amorphous Na72Ta28 oxide
functional: ML-r2SCAN+rVV10
remark: a learned potential made the glass
formation energy: -2.5 eV/atom

orthorhombic HfSi(001) with a hexagonal VB2(10-11) overlayer
functional: ML-r2SCAN+rVV10
remark: this method failed a lab check
work of separation: 2.9 J/m²

intermetallic ZrNiIn (#189), neutral Zr monovacancy, under zirconium-rich conditions
functional: ML-r2SCAN meta-GGA
defect formation energy: 3.2 eV

GaN–Mg0.25Cd0.0625Zn0.6875O heterointerface, coherently strained to (0001)-oriented GaN
functional: ML-HSE06+SOC
remark: this method failed a lab check
hole barrier from the first layer into the second: 0.1 eV

Tl(0001) on SrF2(111)
functional: ML-r2SCAN+rVV10 with HSE06 band edges
electron barrier: 3.0 eV

LiMnBO3 (P-6)
functional: ML-r2SCAN+U
energy of formation: -2.4 eV per atom

HgTeS2 (C2/m), (111) surface
functional: ML-r2SCAN+rVV10
surface energy: 0.3 J/m²

Sr2Pd5As4 (Fmmm)
functional: ML-r2SCAN meta-GGA
energy of formation: -0.7 eV per atom

Cu4O (P2/m), (100) surface
functional: ML-r2SCAN meta-GGA
surface energy: 0.9 J/m²

amorphous As15S56Se29
functional: ML-r2SCAN+rVV10
remark: a learned potential made the glass
Young's modulus: 11 GPa

amorphous 65.3La2O3–34.7ZrO2 (mol%)
functional: ML-r2SCAN with HSE06's shift
remark: a learned potential made the glass; this method failed a lab check
predicted Tauc gap: 5.0 eV

Ca2Y2Se5 (calcium yttrium selenide) (#164)
functional: ML-r2SCAN meta-GGA
electronic permittivity by r2SCAN: 5.6

Si (#194), interstitial Fe atom, defect formation energy minimized over growth conditions
functional: ML-r2SCAN with HSE06 band edges
remark: further charges may be stable
formation energy with Fermi level in mid gap: 2.7 eV

amorphous 40La2O3–26.7Nb2O5–33.3ZrO2 (mol%)
functional: ML-r2SCAN+rVV10
remark: a learned potential made the glass
Young's modulus: 88 GPa

Cr3Pd3S8 (chromium palladium sulfide) (#166)
functional: ML-HSE06 hybrid DFT
predicted band gap: 0.0 eV

Ti3C2Cl2/single-layer MoSi2N4 contact
functional: ML-r2SCAN+rVV10 with HSE06 band edges
remark: this method failed a lab check
electron barrier: 1.2 eV